Values estimated by a neural network for possibly hypothetical materials (not calculations)

According to ML-r2SCAN+rVV10, a-Si–Al–O–N (28.9 at.% Si, 10.1 at.% Al, 37.2 at.% O and 23.8 at.% N) (remark: a learned potential made the glass) has a formation energy of -2.2 eV/atom.

At the ML-r2SCAN+rVV10 level, a-SiTeSe (atomic ratio Si:Te:Se = 7:39:54) (remark: a learned potential made the glass) shows a formation energy of 0.0 eV/atom.

According to ML-r2SCAN+rVV10, amorphous Si68K32 oxynitride with 39% N (remark: a learned potential made the glass) has a formation energy of -2.1 eV/atom.

At the ML-r2SCAN+rVV10 level, a-Sr–Mg–Ga–O (39.6 at.% Sr, 7.9 at.% Mg, 2 at.% Ga and 50.5 at.% O) (remark: a learned potential made the glass) shows a formation energy of -2.9 eV/atom.

At the ML-r2SCAN meta-GGA level, non-crystalline P₀.₄₁Mg₀.₃₉Mo₀.₂ (remark: a learned potential made the glass) shows a formation energy of -0.4 eV/atom.

At the ML-r2SCAN+rVV10 level, amorphous Si39As22Sb4S35 (remark: a learned potential made the glass) shows a formation energy of -0.2 eV/atom.

According to ML-r2SCAN meta-GGA, CoPtNbB metallic glass (atomic ratio Co:Pt:Nb:B = 71:6:5:18) (remark: a learned potential made the glass) has a formation energy of 0.0 eV/atom.

According to ML-r2SCAN+rVV10, a-Zr–Ga–O (26.7 at.% Zr, 8 at.% Ga and 65.3 at.% O) (remark: a learned potential made the glass) has a formation energy of -3.3 eV/atom.

At the ML-r2SCAN+rVV10 level, a-Si–B–Al–O–N (28.1 at.% Si, 5.5 at.% B, 3.3 at.% Al, 50.5 at.% O and 12.6 at.% N) (remark: a learned potential made the glass) shows a formation energy of -2.5 eV/atom.

According to ML-r2SCAN meta-GGA, amorphous Fe59P26Mo10B5 (remark: a learned potential made the glass) has a formation energy of -0.1 eV/atom.

According to ML-r2SCAN meta-GGA, CoAlZr metallic glass (atomic ratio Co:Al:Zr = 62:25:13) (remark: a learned potential made the glass) has a formation energy of -0.1 eV/atom.

At the ML-r2SCAN+rVV10 level, amorphous Bi69Ta15Ga10Y6 oxide (remark: a learned potential made the glass) shows a formation energy of -1.9 eV/atom.

At the ML-r2SCAN+rVV10 level, amorphous Ni65Si35 oxide (remark: a learned potential made the glass) shows a formation energy of -2.2 eV/atom.

At the ML-r2SCAN+rVV10 level, a-B–Sn–Nb–O (26.5 at.% B, 8.6 at.% Sn, 2.2 at.% Nb and 62.6 at.% O) (remark: a learned potential made the glass) shows a formation energy of -2.3 eV/atom.

At the ML-r2SCAN+rVV10 level, a-Zr–La–O–N (36.7 at.% Zr, 4.5 at.% La, 15.9 at.% O and 42.9 at.% N) (remark: a learned potential made the glass) shows a formation energy of -2.2 eV/atom.

According to ML-r2SCAN+rVV10, a-Si–B–Al–La–O–N (17 at.% Si, 9.3 at.% B, 7 at.% Al, 5.4 at.% La, 50.9 at.% O and 10.4 at.% N) (remark: a learned potential made the glass) has a formation energy of -2.7 eV/atom.